## orthorhombic Na2S2O6·2H2O [Pnma]
ML-r2SCAN+rVV10 results
hole mass: 12.4 m_e

## GaAs–In0.75Ga0.25P heterointerface on a (001) In0.0625Al0.9375As substrate
ML-HSE06+SOC results
remark: this method failed a lab check
hole barrier from the first layer into the second: 0.42 eV

## 1L MoS2 contacted by PtTe2
ML-r2SCAN+rVV10 with HSE06 band edges results
remark: this method failed a lab check
electron barrier: 0.35 eV

## rhombohedral MnCu4Ge3(01-18) slab [R-3m]
ML-r2SCAN results
surface energy: 0.78 J/m²

## LiZnN(110) (F-43m)/Ta2Se3(10-1) (P2_1/m) interface
ML-r2SCAN+rVV10 results
remark: this method failed a lab check
work of separation: 0.72 J/m²

## trigonal LiGaPd [P-3m1]
ML-r2SCAN results
bulk modulus: 85 GPa

## Ti2MnNiBi2Al2 [P-4m2]
ML-r2SCAN results
predicted band gap: 0.00 eV

## orthorhombic Ra3Ca4O7 [Immm], vacant Ca site, in the growth that favours it most
ML-r2SCAN with HSE06 band edges results
remark: further charges may be stable
formation energy with Fermi level in mid gap: -0.09 eV

## Zn2Si2NP3 [C2], at 300 K
ML-r2SCAN results
isotopically pure lattice thermal conductivity: 23.4 W/(m K)

## rhombohedral ScSnO2(0001) slab [R-3m]
ML-BEEF-vdW, on RPBE's structures results
adsorption energy of H by BEEF-vdW: -0.17 eV

## triclinic Na6Be4Ag4OF18 [P-1]
ML-PBEsol results
electronic permittivity: 2.96

## non-crystalline iron-tantalum-silicon (68 at.% Fe, 8 at.% Ta and 24 at.% Si)
ML-r2SCAN results
remark: a learned potential made the glass; the modulus is about 15% above a fully relaxed glass's
Young's modulus: 163 GPa

## TeRhSn [P-31m]
ML-r2SCAN results
shear modulus: 39.8 GPa

## monolayer GeSe on Ti2CCl2
ML-r2SCAN+rVV10 results
unrelaxed work of separation: 0.27 J/m²

## monoclinic PaNiAg4 [P2_1/m]
ML-r2SCAN results
energy of formation: -0.02 eV per atom

## 1L MoSe2 contacted by TiN(100)
ML-r2SCAN+rVV10 with HSE06 band edges results
remark: this method failed a lab check
electron barrier: 0.21 eV

## triclinic Li3Mg6H42IrW4 [P-1]
ML-r2SCAN+rVV10 results
shear modulus: 18.5 GPa

## tetragonal Rh2Ga3(105) slab [I4/mmm]
ML-r2SCAN results
surface energy: 1.03 J/m²

## hexagonal Ba5Bi3 [P6_3/mcm], Ba vacancy migration, path: the easiest
ML-r2SCAN+rVV10 on a learned potential's paths results
migration barrier: 0.74 eV

## NiLa3Si4 [Pm], neutral La vacancy, La-rich
ML-r2SCAN results
defect formation energy: 3.70 eV

## orthorhombic Sr3W2N6 [Imm2]
ML-r2SCAN results
static permittivity: 17.3

## Sc6N5 [P3112]
ML-PBEsol results
resistivity at 300 K: 19.9 μΩ cm

## monoclinic BaBiO3 (barium bismuth oxide) [C2/m], Zn substitutional on Bi
ML-r2SCAN with HSE06 band edges results
remark: further charges may be stable
transition level above valence band (+1/0): 0.26 eV

## 1L PbI2 contacted by NbN(100)
ML-r2SCAN+rVV10 results
unrelaxed work of separation: 1.02 J/m²